Formula; Symmetry; System; Theory; Energy cost of swapping two nearby atoms [eV]
Ir5ZnNi2B2; P4/mbm; Ni and Zn on each other's sites, charge: 0; ML-r²SCAN; 0.06